Learned estimates of DFT results (not simulated directly)

| Compound | Method | Remark | Static relative permittivity |
|---|---|---|---|
| amorphous tantalum calcium oxynitride (Ta₀.₈₄Ca₀.₁₆O₁.₈₇₆N₀.₂₅₆) | ML-DFT (r2SCAN) | a learned potential made the glass | 19.7 |
| a-AlHfSiON (30 at.% Al, 7.9 at.% Hf, 3.7 at.% Si, 38.5 at.% O and 19.8 at.% N) | ML-DFT (r2SCAN) | a learned potential made the glass | 11.4 |
| amorphous silicon aluminum oxide (Si0.96Al0.04O1.98) | ML-DFT (r2SCAN) | a learned potential made the glass | 3.84 |
| a-Se-As-S-Sb (26 at.% As, 26 at.% S and 19 at.% Sb, balance Se) | ML-DFT (r2SCAN) | a learned potential made the glass | 15.7 |